{"compound": "lanthanum iron telluride (La₂Fe₂Te₅)", "space_group": "Cmc2₁", "system": "(3 1 0) surface plane, from the bulk band edges", "method": "ML-r2SCAN", "ionization energy [eV]": 4.59}
{"compound": "AgGeSiP₃", "space_group": "Cm", "system": "barium at the silver position, at the chemical potential limit most favorable to the defect", "method": "ML-r2SCAN with HSE06 band edges", "remark": "further charges may be stable", "formation energy with Fermi level in mid gap [eV]": 3.02}
{"compound": "rubidium silver gadolinium bromide (Rb₂AgGdBr₆)", "space_group": "P-1", "method": "ML-r2SCAN+rVV10", "hole mass [m_e]": 1.39}
{"compound": "Co₂MnSi(110)/CaWO₄(101) stack, fit 3", "method": "ML-r2SCAN+rVV10 with HSE06 band edges", "remark": "this method failed a lab check", "electron barrier [eV]": 1.84}